Estimates for ideal, clean interfaces

With ML-predicted r2SCAN+rVV10, we obtain for orthorhombic Sr₂Nb₂O₇(010)/trigonal SrMg₂Sb₂(0001) an interfacial work of separation of 0.96 J m⁻².

Calculations on Fd-3m HfW2(100) on Fm-3m Ir2P(100) with ML-predicted r2SCAN+rVV10 yield an interfacial work of separation of 6.47 J m⁻².

Calculations on orthorhombic NiSi(001)/orthorhombic LaAsTe(001) with ML-predicted r2SCAN+rVV10 (remark: this method failed a lab check: work of separation) yield an interfacial work of separation of 1.35 J m⁻².

Calculations on MAX-phase Ti₂GaN(0001)/NaCl-type ThGe(100) with ML-predicted r2SCAN+rVV10 yield an interfacial work of separation of 3.1 J m⁻².

With ML-predicted r2SCAN+rVV10, we obtain for Ga-terminated Ti₂GaC(0001) with an Ag(111) overlayer (remark: this method has passed no lab check, and failed one on pairs that react) an interfacial work of separation of 2.14 J m⁻².

With ML-predicted r2SCAN+rVV10, we obtain for delafossite PtCoO₂(011̄2)/α-Ga(111) an interfacial work of separation of 1.96 J m⁻².

Calculations on hexagonal MnSb(101̄0)/rutile IrO₂(110) with ML-predicted r2SCAN+rVV10 yield an interfacial work of separation of 1.99 J m⁻².

With ML-predicted r2SCAN+rVV10, we obtain for bcc Nb(100)/β-Mg₂Si(111) (remark: this method failed a lab check: work of separation) an interfacial work of separation of 2.34 J m⁻².

With ML-predicted r2SCAN+rVV10, we obtain for monoclinic NdS₂(100)/tetragonal CuGaSe₂(110) an interfacial work of separation of 0.7 J m⁻².

With ML-predicted r2SCAN+rVV10, we obtain for Fm-3m ErAs(100) on Pm-3m Ti3InN(110) an interfacial work of separation of 2.59 J m⁻².

With ML-predicted r2SCAN+rVV10, we obtain for Fm-3m RaF2(111) on F-43m SiGe(110) an interfacial work of separation of 1.15 J m⁻².

With ML-predicted r2SCAN+rVV10, we obtain for hexagonal WC(101̄0)/α-Ta(111) an interfacial work of separation of 5.08 J m⁻².

Calculations on D88 Ti₅Si₃(0001)/Td-TaIrTe₄(001) with ML-predicted r2SCAN+rVV10 yield an interfacial work of separation of 1.68 J m⁻².

Calculations on C49 ZrSi₂(001)/rhombohedral RbTmS₂(101̄4) with ML-predicted r2SCAN+rVV10 (remark: this method failed a lab check: work of separation) yield an interfacial work of separation of 0.88 J m⁻².

With ML-predicted r2SCAN+rVV10, we obtain for SnO2-terminated BaSnO₃(001) with a Bi(0001) overlayer (remark: this method failed a lab check: a work of adhesion's change between two substrates) an interfacial work of separation of 0.7 J m⁻².

Calculations on β-Ta₂N(101̄0)/rhombohedral Y₂C(0001) with ML-predicted r2SCAN+rVV10 yield an interfacial work of separation of 2.61 J m⁻².